Approximate values from a learned model for possibly hypothetical materials (not calculations):

ML-HSE06 hybrid DFT gives the (100) surface of CuAsO3 in Pnna (from the bulk band edges) a valence band maximum below the vacuum level of 6.03 eV. ML-HSE06 hybrid DFT predicts that a (001) slab of yttrium hafnium oxide (Y₂HfO₅) in C2/c (from the bulk band edges) has a valence band maximum below the vacuum level of 6.22 eV. ML-r2SCAN meta-GGA predicts that a (010)-oriented CuBSeS surface in Cc (from the bulk band edges) has a valence band maximum below the vacuum level of 5.02 eV. ML-HSE06 hybrid DFT gives a (001)-oriented Sr₃Cr₄V₆O₂₄ surface in P1̄ (from the bulk band edges) a valence band maximum below the vacuum level of 6.33 eV. ML-HSE06 hybrid DFT gives a (100) slab of praseodymium tungsten oxide (Pr₂W₂O₉) in P1̄ (from the bulk band edges) (remark: 4f levels left out) a valence band maximum below the vacuum level of 7.50 eV. ML-HSE06 hybrid DFT gives a (011)-oriented Si₂NBr₅ surface in P2₁/c (from the bulk band edges) a valence band maximum below the vacuum level of 7.63 eV. ML-HSE06 hybrid DFT gives a (001)-oriented kesterite SnFeAg₂S₄ surface (from the bulk band edges) a valence band maximum below the vacuum level of 6.23 eV. ML-r2SCAN meta-GGA predicts that a (110) slab of barium tantalum oxide (Ba₂Ta₂O₇) in Cmc2₁ (from the bulk band edges) has a valence band maximum below the vacuum level of 5.70 eV. ML-r2SCAN meta-GGA gives a (110)-oriented PbAg₂Sr₂O₂Se₂ surface in I4/mmm (from the bulk band edges) a valence band maximum below the vacuum level of 4.30 eV. ML-HSE06 hybrid DFT gives a (100) slab of barium phosphide (Ba₃P₂) in I4̄2d (from the bulk band edges) a valence band maximum below the vacuum level of 2.96 eV. ML-r2SCAN+rVV10 predicts that a (110)-oriented CdSc₂S₄ thiospinel surface (from the bulk band edges) has a valence band maximum below the vacuum level of 6.10 eV. ML-r2SCAN meta-GGA predicts that the (110) surface of Y3Cu3As4 in I-43d (from the bulk band edges) has a valence band maximum below the vacuum level of 4.45 eV. ML-r2SCAN+U predicts that a (101̄)-oriented La₃VO₈H₃ surface in P2₁/m (from the bulk band edges) has a valence band maximum below the vacuum level of 3.66 eV. ML-HSE06 hybrid DFT predicts that a (101)-oriented Na₂KBS₃ surface in Pmmn (from the bulk band edges) has a valence band maximum below the vacuum level of 4.96 eV. ML-r2SCAN meta-GGA predicts that the (001) surface of BeGeAs2 in I-42d (from the bulk band edges) has a valence band maximum below the vacuum level of 5.28 eV. ML-HSE06 hybrid DFT predicts that a (112̄0) slab of lithium copper tantalum oxide (LiCu₃TaO₆) in R3̄c (from the bulk band edges) has a valence band maximum below the vacuum level of 7.00 eV. ML-HSE06 hybrid DFT gives a (010)-oriented Cs₃BF₆ surface in Cmc2₁ (from the bulk band edges) a valence band maximum below the vacuum level of 7.31 eV. ML-HSE06 hybrid DFT predicts that a (121)-oriented AlBeCdCuTe₄ surface in I4̄ (from the bulk band edges) has a valence band maximum below the vacuum level of 5.50 eV. ML-r2SCAN meta-GGA predicts that a (101̄4)-oriented CaZr₄As₆O₂₄ surface in R3̄ (from the bulk band edges) has a valence band maximum below the vacuum level of 7.73 eV. ML-HSE06 hybrid DFT predicts that a (012)-oriented CrNaP₂O₇ surface in P2₁/c (from the bulk band edges) has a valence band maximum below the vacuum level of 8.32 eV. ML-HSE06 hybrid DFT predicts that a (201)-oriented Mg₂TePb₄WO₁₂ surface in Cm (from the bulk band edges) has a valence band maximum below the vacuum level of 6.62 eV. ML-HSE06 hybrid DFT gives the (010) surface of InAlO3 in C2/m (from the bulk band edges) a valence band maximum below the vacuum level of 7.58 eV. ML-HSE06 hybrid DFT gives the (0001) surface of Tl2TiTeO6 in R3 (from the bulk band edges) a valence band maximum below the vacuum level of 5.48 eV. ML-r2SCAN meta-GGA predicts that a (100)-oriented MgIn₂B₂O₆ surface in P1̄ (from the bulk band edges) has a valence band maximum below the vacuum level of 6.15 eV.